Values estimated by a neural network for possibly hypothetical materials (not simulated directly).

With ML-HSE06 with spin–orbit coupling, we obtain for GaSb/InxAl1−xSb (x = 0.375) on AlSb(001) (remark: this method failed a lab check) an Ec(In0.375Al0.625Sb) - Ec(GaSb) of 0.57 eV.